formula  symmetry  system  method  remark  result
VZn2N3  Cmc2_1, #36  absolute temperature 300 K  ML-DFT (r2SCAN)  -  isotopically pure lattice thermal conductivity 27.8 W/(m K)
Ta (110) in contact with LaOCl (001) (matlockite type)  -  -  ML-r2SCAN+rVV10  this method failed a lab check  work of separation 0.66 J/m²